formula; functional; remark; electron barrier [eV]
O-terminated diamond(001) covered by Zr₅Si₃; ML-r2SCAN with HSE06 band edges; this method failed a lab check; 3.17
3C-SiC(110) covered by Hf₃Rh₅; ML-r2SCAN with HSE06 band edges; this method failed a lab check; 0.68
GaSb(110) covered by AuCu₃; ML-r2SCAN with HSE06 band edges; this method failed a lab check; 0.37
NbCrN on H-terminated diamond(111); ML-r2SCAN with HSE06 band edges; this method failed a lab check; 4.40
GaAs(001) covered by AuCu; ML-r2SCAN with HSE06 band edges; this method failed a lab check; 0.75
O-terminated diamond(001) covered by C₄₉-TiSi₂; ML-r2SCAN with HSE06 band edges; this method failed a lab check; 3.09
AlN(0001̄) covered by AuIn₂; ML-r2SCAN with HSE06 band edges; this method failed a lab check; 3.39
GaN(0001̄) covered by ScNiGa₂; ML-r2SCAN with HSE06 band edges; this method failed a lab check; 0.74
c-BN(110) covered by ScCo; ML-r2SCAN with HSE06 band edges; this method failed a lab check; 2.97
AlGaN₂(0001̄) covered by Mo₃Ge; ML-r2SCAN with HSE06 band edges; this method failed a lab check; 1.87
H-terminated diamond(001) covered by RhPb; ML-r2SCAN with HSE06 band edges; this method failed a lab check; 4.91
Si(111) covered by ZrRuSi, with interfacial Ge; ML-r2SCAN with HSE06 band edges; this method failed a lab check; 0.35
Hf2Ni on InGaAs2(110); ML-r2SCAN with HSE06 band edges; this method failed a lab check; -0.16
Cd₂SeTe(001) covered by Au₂Bi; ML-r2SCAN with HSE06 band edges; this method failed a lab check; 0.11
SiGe(001) covered by NbPd₃; ML-r2SCAN with HSE06 band edges; this method failed a lab check; 0.69
ZnSe(110) covered by VNi₃; ML-r2SCAN with HSE06 band edges; this method failed a lab check; 0.76
3C-SiC(001) covered by TiOs; ML-r2SCAN with HSE06 band edges; this method failed a lab check; 0.35
Pd3B on O-terminated diamond(110); ML-r2SCAN with HSE06 band edges; this method failed a lab check; 3.28
CdS(0001̄) covered by LaB₆; ML-r2SCAN with HSE06 band edges; this method failed a lab check; 0.27
InGaP₂(110) covered by VNi₃; ML-r2SCAN with HSE06 band edges; this method failed a lab check; 0.80
H-terminated diamond(111) covered by Ti₂Ga₃; ML-r2SCAN with HSE06 band edges; this method failed a lab check; 4.85
ZnTe(001) covered by YC₂; ML-r2SCAN with HSE06 band edges; this method failed a lab check; 0.65
VIr on CdTe(001); ML-r2SCAN with HSE06 band edges; this method failed a lab check; 0.56
NbIr on Si(111); ML-r2SCAN with HSE06 band edges; this method failed a lab check; 0.52
ZnO(0001) covered by TaPd₃; ML-r2SCAN with HSE06 band edges; this method failed a lab check; -0.55
InAlP₂(001) covered by PdCu₃; ML-r2SCAN with HSE06 band edges; this method failed a lab check; 1.15
c-BN(001) covered by Cu₂Sb; ML-r2SCAN with HSE06 band edges; this method failed a lab check; 3.35
IrGe on 3C-SiC(110); ML-r2SCAN with HSE06 band edges; this method failed a lab check; 0.75
AlGaN₂(0001̄) covered by Mo₂N; ML-r2SCAN with HSE06 band edges; this method failed a lab check; 2.35
c-BN(001) covered by PtSn₄; ML-r2SCAN with HSE06 band edges; this method failed a lab check; 3.26
β-Ga₂O₃(100) covered by PtBi; ML-r2SCAN with HSE06 band edges; this method failed a lab check; 0.54
ZnO(0001̄) covered by PtSn; ML-r2SCAN with HSE06 band edges; this method failed a lab check; 0.37